Values estimated by a neural network.

Cu(001) on YPO4(100) (zircon structure)
functional: ML-r²SCAN+rVV10 with HSE06 band edges
Schottky barrier height for electrons: 3.47 eV

Ba0.5Sr0.5HfO3/NaNb0.75Sb0.25O3 on SrHfO3(001)
functional: an ML model of a dielectric-dependent hybrid with spin–orbit coupling
remark: this method failed a lab check
barrier height for electrons going from Ba₀.₅Sr₀.₅HfO₃ to NaNb₀.₇₅Sb₀.₂₅O₃: -2.42 eV

SrTi2O5 (Pbam), (201) surface
functional: ML-r²SCAN
specific surface energy: 0.97 J m-2

CdAlSbTe (Pmn2₁), temperature: 300
functional: ML-r²SCAN+rVV10
isotopically pure average lattice thermal conductivity at 300 K (r2SCAN, BTE): 6.0 W m-1 K-1

Mn₂GeC(101̄4) surface (R3̄c)
functional: ML-r²SCAN
E_ad of O using r²SCAN: -0.33 eV

LuMo on amorphous SiO2
functional: ML-r²SCAN
remark: a learned potential made the glass
work of separation W_sep without relaxation: 2.70 J m-2

Cs₂RbPO₄(0001) surface (R3̄)
functional: ML-r²SCAN
ionization potential: 3.34 eV

AuTi/amorphous HfO₂ interface
functional: ML-r²SCAN
remark: a learned potential made the glass; this method failed a lab check
metal gate effective work function: 3.72 eV

Mg₆Sn₃Ge₄N₁₅ (P1̄)
functional: ML-r²SCANh
ε_s: 11.1

TiPt₈/ZnO(0001̄)
functional: ML-r²SCAN with HSE06 band edges
remark: this method failed a lab check
Schottky barrier height for electrons: 0.30 eV

ScMg3 (Fm-3m), neutral Mg vacancy, Mg-rich
functional: ML-r²SCAN
ΔE_f: 1.04 eV

Sc₄AsS₃ (R3̄m)
functional: ML-r²SCAN
predicted band gap: 0.00 eV

HfZr₈TiRu₂(011̄2) surface (R3̄)
functional: ML-r²SCAN
work function: 3.46 eV

a-Ge₄₀Si₁₀Sb₂₂Se₂₈ (at.%)
functional: ML-HSE
remark: a learned potential made the glass
predicted band gap excluding tail states: 1.47 eV

a-TeO₂–Al₂O₃ (94.2 mol% TeO₂, 5.8 mol% Al₂O₃)
functional: ML-r²SCAN
remark: a learned potential made the glass
formation energy: -1.60 eV/atom

Hf₂(SiN₂)F₆ (Cc)
functional: ML-r²SCAN
remark: without LO-TO splitting
highest optical phonon frequency at Γ: 1015 cm^-1

ZrRu₂/Ga₂AsP(001)
functional: ML-r²SCAN with HSE06 band edges
remark: this method failed a lab check
Schottky barrier height for electrons: 0.88 eV

K₂RbScI₄ (P2/m)
functional: ML-HSE
predicted band gap: 1.10 eV

CaSc₆In₅Ga₅Ir₂ (I4̄m2)
functional: ML-r²SCAN
predicted band gap: 0.00 eV

largely disordered Ni₃Hf/amorphous ZrO₂ interface
functional: ML-r²SCAN
remark: a learned potential made the glass; this method failed a lab check
metal gate effective work function: 3.82 eV

a-Nb₂O₅–SiO₂–Y₂O₃ (38.4 mol% Nb₂O₅, 55.1 mol% SiO₂, 6.5 mol% Y₂O₃)
functional: ML-r²SCAN+rVV10
remark: a learned potential made the glass
formation energy: -2.96 eV/atom

Pnma SnS(100) on Fm-3m Li2O(111)
functional: ML-r²SCAN+rVV10 with HSE06 band edges
barrier height for holes going from SnS to Li₂O: 1.14 eV

InAs₁₋ₓPₓ (x = 0.0625)/InAs₁₋ₓPₓ (x = 0.3125) grown on GaSb(110)
functional: ML-HSE06 with spin–orbit coupling
remark: this method failed a lab check
barrier height for holes going from InAs₀.₉₃₇₅P₀.₀₆₂₅ to InAs₀.₆₈₇₅P₀.₃₁₂₅: 0.06 eV

Co₅₀Fe₂₂Ta₁₅Zr₁₃ metallic glass (at.%)
functional: ML-r²SCAN
remark: a learned potential made the glass
formation energy: 0.01 eV/atom

MgHgO₃ (R3c)
functional: ML-r²SCAN
m_h: 2.78 m_e

Ti₂Ga₃/InP(110)
functional: ML-r²SCAN
interfacial energy per unit area (γ_int): 0.64 J m-2

Cs3Sr2PaS6 (C2/m)
functional: ML-r²SCAN+rVV10
m_h: 2.79 m_e

Fe₆₅Ta₉B₂₆ metallic glass (at.%)
functional: ML-r²SCAN
remark: a learned potential made the glass
formation energy: -0.02 eV/atom

a-Hf₀.₆₉Zr₀.₂₇La₀.₀₄O₁.₃₂N₀.₄₄
functional: ML-r²SCAN+rVV10
remark: a learned potential made the glass
gravimetric density: 8.51 g/cm3

Sc2ON2H2 (P-3m1)
functional: ML-r²SCAN
formation energy from the elements: -1.84 eV/atom

solid solution of bismuth in nickel at a temperature of 850 K
functional: ML-r²SCAN
grain boundary segregation free energy: -1.14 eV

NpB₆O₁₂ (R3̄), Cl substitutional on O (Cl_O)
functional: ML-HSE
remark: further charges may be stable
transition level ε(0/+1) measured from the VBM: 2.26 eV